Estimates for ideal, clean interfaces

With estimated r2SCAN+rVV10, we obtain for an α-MoGe2(100)/cubic Mo3Si(100) junction a W_sep of 3.74 J/m².

Calculations on an orthorhombic Cu2SnTe3(101)/cubic YH2(111) junction with estimated r2SCAN+rVV10 yield a W_sep of 1.16 J/m².

With estimated r2SCAN+rVV10, we obtain for a cubic YZn(111)/Heusler Co2MnSn(111) junction a W_sep of 3.72 J/m².

Calculations on an AuCu3-type TmIn3(100)/hexagonal MoS2(0001) junction with estimated r2SCAN+rVV10 (remark: this method failed a lab check: work of separation) yield a W_sep of 0.98 J/m².